Machine-learning estimates, not calculations

Formula  Theory  Remark  Ideal work of separation (W_sep) [J m-2]
cubic trimolybdenum silicide (100) grown on tetragonal titanium aluminide (101)  ML-predicted r²SCAN+rVV10  -  4.09
cubic yttrium dihydride (110) grown on orthorhombic Gd3GaO6(110)  ML-predicted r²SCAN+rVV10  this method failed a lab check: work of separation  1.71